Machine-learning estimates, not calculations

In2O3 (Ia-3), vacancy-mediated Nb_In (V_In partner) in the -2 charge state, bixbyite / ML-predicted r2SCAN / migration barrier 2.84 eV
rutile SnO2, single Co interstitial as a nearest neighbour of C at an interstitial site / ML-predicted HSE06 / binding energy (positive if they attract) (C_i(+2) + Co_i(+1) + e⁻ → C_i–Co_i(+2)) 0.67 eV
monoclinic ZrO2, W at a site normally held by Zr directly beside the Sc_Zr substitutional defect / surrogate HSE06 / binding energy of the -1 complex 0.08 eV
3C-SiC (F-43m), Sn occupying one Si site paired with a vacant Si site at nearest-neighbour distance / surrogate HSE06 (remark: shallow levels aren't counted) / transition level below conduction band (0/-1) 0.84 eV
θ-Al2O3, Ni at an interstitial site and a single Se atom replacing O on neighbouring sites / ML-HSE06 (remark: shallow levels aren't counted) / position of the +1/0 level above the VBM 3.66 eV
HfZrO4 (Pc), Be_i defect immediately neighbouring a single Mn interstitial, an ordered alloy / ML-predicted HSE06 (remark: shallow levels aren't counted) / +5/+4 charge-state transition energy above the VBM 1.95 eV
bulk 2H-WSe2, Ag on W's site next to interstitial Fe / surrogate HSE06 / binding energy of the complex formed via Ag_W(-1) + Fe_i(+1) → Ag_W–Fe_i(0) 1.49 eV
wurtzite AlN, Ga_Al-Sr_Al complex / ML-HSE06 (remark: shallow levels aren't counted) / +1/0 charge-state transition energy above the VBM 0.73 eV
β-Si3N4, one In atom in place of a host Si atom and Te substituting for N on neighbouring sites / ML-estimated HSE06 / reaction energy gain for In_Si(-1) + Te_N(+1) → In_Si–Te_N(0) 0.85 eV
polar orthorhombic HfO2 (Pca21), substitutional In on the Hf site directly beside an interstitial Cu atom / ML-estimated HSE06 / binding energy of the pair in charge state 0 0.4 eV
Ga2O3, Cr interstitial carrying total charge +2, β-phase / estimated r2SCAN / energy barrier for diffusion (excluding formation) 0.66 eV
wurtzite ZnO, nearest-neighbor pair of a Te_O substitution and a Si_Zn substitution / surrogate HSE06 / E_B (neutral) -0.13 eV